formula  symmetry  method  hole mass [m_e]
Mg3BaLiK2CsF12  Cmcm  ML-r²SCAN+rVV10  9.0
MoVTiCl6  C2/m  ML-r²SCAN+U+rVV10  10.4